Learned estimates of DFT results for real and hypothetical materials (not calculations):

Calculations on the Br–V antisite pair in hexagonal VBr2 (P6/mmm, No. 191) (charge: 0) with ML-r2SCAN yield a ΔE for site exchange of a nearby atom pair of 6.55 eV.

Calculations on Sn and Zn on each other's sites in CaZn2Sn2 (I4/mmm) (charge: 0) with ML-r2SCAN yield a ΔE for site exchange of a nearby atom pair of 0.69 eV.

With ML-r2SCAN, we obtain for the Zn–Gd antisite pair in orthorhombic Zn2Gd2O5 (C2221, No. 20) (charge: 0) a ΔE for site exchange of a nearby atom pair of 1.42 eV.

Calculations on Sr and Sb on each other's sites in SrSb4O11 (P6322) (charge: 0) with ML-r2SCAN yield a ΔE for site exchange of a nearby atom pair of 6.06 eV.

Calculations on Ti and Ga on each other's sites in HfTi2Ga4 (I4/mmm) (charge: 0) with ML-r2SCAN yield a ΔE for site exchange of a nearby atom pair of 1.74 eV.

With ML-r2SCAN, we obtain for Ga and Ru on each other's sites in Sc3Ga6Si4Ru2Au3 (Cmmm) (charge: 0) a ΔE for site exchange of a nearby atom pair of 1.51 eV.

Calculations on Bi and Mn on each other's sites in Mn2Bi (P4/nmm) (charge: 0) with ML-r2SCAN yield a ΔE for site exchange of a nearby atom pair of 1.85 eV.

With ML-r2SCAN, we obtain for the Ni–Mg antisite pair in hexagonal Ni2MgLa (P63/mmc, No. 194) (charge: 0) a ΔE for site exchange of a nearby atom pair of 1.18 eV.

With ML-r2SCAN, we obtain for the Cu–Tb antisite pair in orthorhombic CuTb2KTe4 (Cmcm, No. 63) (charge: 0) a ΔE for site exchange of a nearby atom pair of 2.01 eV.

With ML-r2SCAN, we obtain for the Zn–Ge antisite pair in orthorhombic ZnGe2Fe3 (Imm2, No. 44) (charge: 0) a ΔE for site exchange of a nearby atom pair of 0.30 eV.

Calculations on the Cr–Pd antisite pair in monoclinic Cr2PdAg2S6 (C2/m, No. 12) (charge: 0) with ML-r2SCAN yield a ΔE for site exchange of a nearby atom pair of 0.21 eV.

Calculations on the Ag–B antisite pair in monoclinic Ag2B2SeS3 (C2, No. 5) (charge: 0) with ML-r2SCAN yield a ΔE for site exchange of a nearby atom pair of 2.56 eV.

With ML-r2SCAN, we obtain for Mn and W on each other's sites in Mn2W3O8 (P63mc) (charge: 0) a ΔE for site exchange of a nearby atom pair of 2.23 eV.

With ML-r2SCAN, we obtain for the C–P antisite pair in cubic C3P4 (P-43m, No. 215) (charge: 0) a ΔE for site exchange of a nearby atom pair of 3.07 eV.

With ML-r2SCAN+rVV10, we obtain for the Mg–Cd antisite pair in tetragonal CdMgSe2 (P-4m2, No. 115) (charge: 0) a ΔE for site exchange of a nearby atom pair of -0.01 eV.

Calculations on the Sc–In antisite pair in tetragonal ScIn5Ti4 (P4/m, No. 83) (charge: 0) with ML-r2SCAN yield a ΔE for site exchange of a nearby atom pair of 1.02 eV.

Calculations on the Ru–Te antisite pair in orthorhombic RuTe2 (Pnnm, No. 58) (charge: 0) with ML-r2SCAN yield a ΔE for site exchange of a nearby atom pair of 5.25 eV.

With ML-r2SCAN+rVV10, we obtain for the S–Te antisite pair in triclinic Ge4TeS3 (P-1, No. 2) (charge: 0) a ΔE for site exchange of a nearby atom pair of -0.13 eV.

Calculations on the Zn–Sr antisite pair in hexagonal Zn5CaSr2S12 (P63/mmc, No. 194) (charge: 0) with ML-r2SCAN+rVV10 yield a ΔE for site exchange of a nearby atom pair of 2.26 eV.

With ML-r2SCAN, we obtain for the N–Si antisite pair in orthorhombic Y3Si5ON9 (Pbcm, No. 57) (charge: 0) a ΔE for site exchange of a nearby atom pair of 10.16 eV.

Calculations on the La–In antisite pair in tetragonal InLa5Se8 (I-4, No. 82) (charge: 0) with ML-r2SCAN+rVV10 yield a ΔE for site exchange of a nearby atom pair of 0.55 eV.

With ML-r2SCAN, we obtain for the Ni–Rh antisite pair in orthorhombic Rh3NiY4 (Pmmm, No. 47) (charge: 0) a ΔE for site exchange of a nearby atom pair of -0.05 eV.

Calculations on the Al–Mn antisite pair in rhombohedral AlCo4Mn2Si (R-3m, No. 166) (charge: 0) with ML-r2SCAN yield a ΔE for site exchange of a nearby atom pair of 0.15 eV.

Calculations on the Sb–Ni antisite pair in cubic Ni3U3Sb4 (I-43d, No. 220) (charge: 0) with ML-r2SCAN+rVV10 yield a ΔE for site exchange of a nearby atom pair of 3.65 eV.